Rough figures, taken from calculations and perturbed at random.

Going by approximate r2SCAN+rVV10 with HSE06 band edges, the valence band offset (WS2 relative to Mo0.75W0.25S2) for a vertical Mo0.75W0.25S2/tungsten disulfide heterostructure of monolayers (remark: this method failed a lab check: barrier for holes) should be about -0.03 eV.
The predicted barrier to long-range migration in three dimensions for Fe migration by the interstitial mechanism in LiTaO3 (R3c, rhombohedral, charge +3, unpaired electrons: 5) (remark: If the spin changes on the way, to 3 unpaired electrons, the barrier in r2SCAN could be as low as 2.51 eV), using approximate r2SCAN meta-GGA, is 2.9 eV.
Property: pair binding energy for neutral defects (positive = bound); system: a carbon-site vacancy next to a substitutional fluorine impurity at the carbon site in 4H-SiC; approximate HSE06 hybrid DFT value: about 2.1 eV.
For the relative energy when substituting for Ga in the first Al0.5Ga0.5As atomic layer (main interface site = 0) of Al- or Ga-site Cd at the Al0.5Ga0.5As-on-GaAs(001) interface (1.56×10¹⁴ per cm²), approximate HSE06 hybrid DFT yields about 0.01 eV.
For the pair binding energy for neutral defects (positive = bound) of a substitutional yttrium impurity at the zirconium site next to a substitutional nitrogen impurity at the oxygen site in zircon-type ZrSiO4, approximate HSE06 hybrid DFT yields about 1.53 eV.
For reference, the approximate r2SCAN+rVV10 with HSE06 band edges conduction band offset (CF relative to SbI3) for a vertical carbon monofluoride/antimony triiodide heterostructure of monolayers is 0.17 eV.
Approximate r2SCAN meta-GGA lowest energy found at a separation of 4.47 Å relative to the nearest-neighbor pair (charge state 0) for a substitutional sodium impurity at the zinc site next to a substitutional chlorine impurity at the sulfur site in sphalerite (ZnS): 0.6 eV.
We consider a vertical gallium(II) sulfide/WSi2N4 heterostructure of monolayers (remark: this method failed a lab check: barrier for holes), for which the approximate r2SCAN+rVV10 with HSE06 band edges valence band offset (WSi2N4 relative to GaS) is 1.2 eV.
For hydrogen interstitial migration in wurtzite GaN (P6_3mc, no. 186, +1 charge state), we find the approximate r2SCAN meta-GGA energy barrier for migration within the (0 0 1) plane to be 1.13 eV.
Estimated interfacial segregation energy (Si bulk reference) for substitutional Se on Ge or Si sites at the Si0.75Ge0.25/Si(110) interface (1.19×10¹⁴ per cm²) (remark: the alloy is an ordered stand-in) (approximate r2SCAN meta-GGA): -0.07 eV.
We consider a cubic V3Sn(110)/tetragonal InGaP2(100) [zincblende (110)] Schottky contact (remark: this method failed a lab check: a barrier's change between two metals on one substrate), for which the approximate r2SCAN+rVV10 with HSE06 band edges electron Schottky barrier is 0.89 eV.
At the approximate HSE06 hybrid DFT level, the (+1/0) donor level above the valence band for a phosphorus-on-indium antisite next to a substitutional magnesium impurity at the indium site in zinc-blende InP is 1.2 eV.
